Calculated results with some random noise added

| Formula | Symmetry | System | Theory | Remark | Binding energy of the +1 complex [eV] |
|---|---|---|---|---|---|
| monoclinic HfO2 | P21/c | La on Hf's site next to Sn on Hf's site | approximate HSE06 | the host may rearrange around La_Hf–Sn_Hf(+1); the host may rearrange around La_Hf(+1) | 0.47 |